Machine-learning estimates, not calculations

We ran ML-estimated r2SCAN+rVV10 on ZrN (100) [Fm-3m] covered by Zr2Si (101) [I4/mcm] and found that its work of separation W_sep is 2.65 J m⁻².
When the TiN (001)/TaN-terminated TaN (10−11) (tungsten carbide type) interface is calculated with ML-estimated r2SCAN+rVV10 (remark: this method has passed no lab check, and failed one on pairs that react), the work of separation W_sep is 2.17 J m⁻².
When YRh2 (100) [Fd-3m] covered by CrB4 (101) [Pnnm] is calculated with ML-estimated r2SCAN+rVV10, the work of separation W_sep is 3.94 J m⁻².
When SrZrO3 (001) [Pnma] covered by CoAl (110) [Pm-3m] is calculated with ML-estimated r2SCAN+rVV10 (remark: this method failed a lab check: work of separation), the work of separation W_sep is 1.57 J m⁻².